These calculated values have been blurred a little, so none is exact.

This section concerns interstitial H next to interstitial O in α-Al2O3 (R-3c) (remark: the host may rearrange around H_i–O_i(-3)), whose trap level E<sub>t</sub> − E<sub>v</sub> (-/3-) in approximate PBE0 is about 6.87 eV.
The approximate r2SCAN meta-GGA data give the activation energy of the diffusion coefficient for diffusion of nickel-site platinum via nickel vacancies in fcc nickel as about 3.0 eV.
The approximate r2SCAN meta-GGA result for the relative energy of the most stable configuration found at 3.9 Å separation (q = -2, closest pair set to zero) of a pair made of carbon replacing nitrogen and aluminum replacing silicon (C<sub>N</sub>–Al<sub>Si</sub>) in sinoite (disilicon dinitride oxide) is about -0.84 eV.
The value we adopt for the approximate HSE06 hybrid DFT 3D migration barrier of diffusion of arsenic-site nitrogen via arsenic vacancies in zinc-blende gallium(III) arsenide (charge state -1) (remark: The lowest form's or the saddle's largest moves, in the smaller cell and then in HSE06, add up to over 0.8 Å, so HSE06's value is less sure) is 2.01 eV.
Going by approximate r2SCAN meta-GGA, the W<sub>sep</sub> (unrelaxed) for the a-ZrO<sub>2</sub>–largely disordered Tl<sub>3</sub>Hf interface (remark: a learned potential made the glass) should be about 1.52 J m⁻².
The predicted n-type barrier height for the hexagonal Zr (0001)/tetragonal GeO<sub>2</sub> (110) interface (remark: this method failed a lab check: a barrier's change between two metals on one substrate), using approximate r2SCAN+rVV10 with HSE06 band edges, is about 0.11 eV.
We report the approximate HSE06 hybrid DFT migration barrier along [1 0 0] for F<sub>i</sub> migration in zircon-type hafnium orthosilicate (charge state +1) as about 2.2 eV.
Based on approximate r2SCAN meta-GGA, the E<sub>seg</sub> (from bulk Ge) for the Ge/Si<sub>0.25</sub>Ge<sub>0.75</sub>(001) heterojunction with an interfacial Ge or Si atom replaced by Pb (at a coverage of 0.79 × 10¹⁴ atoms cm⁻²) (remark: the alloy is an ordered stand-in) is estimated at 0.03 eV.
Approximate r2SCAN with HSE06 band edges n-type barrier height for ScPt<sub>3</sub> on a Ga<sub>2</sub>AsP (001) substrate (remark: this method failed its lab check): 0.52 eV.
Within approximate r2SCAN+rVV10 with HSE06 band edges, the n-type barrier height for the cubic YbHg (111)/trigonal BaMg<sub>2</sub>P<sub>2</sub> (0001) interface (remark: this method failed a lab check: a barrier's change between two metals on one substrate) comes to about 0.49 eV.
Based on approximate r2SCAN meta-GGA, the relative energy (substituting for Ge in atomic layer 3 of Si<sub>0.75</sub>Ge<sub>0.25</sub>, vs. main interface site) for aluminum occupying germanium or silicon sites at the interface of silicon grown on (001)-oriented Si<sub>0.75</sub>Ge<sub>0.25</sub> (at a coverage of 1.66 × 10¹⁴ atoms cm⁻²) (remark: the alloy is an ordered stand-in) is estimated at about 0.1 eV.
Going by approximate HSE06 hybrid DFT, the trap level E<sub>t</sub> − E<sub>v</sub> (+/0) for a pair made of lithium in an interstitial position and nitrogen replacing oxygen (Li<sub>i</sub>–N<sub>O</sub>) in wurtzite zinc(II) oxide should be 0.37 eV.
For a system consisting of the 1L-HfSe<sub>2</sub>/Al (100) interface, the approximate r2SCAN+rVV10 W<sub>ad</sub> (unrelaxed) is about 0.7 J m⁻².
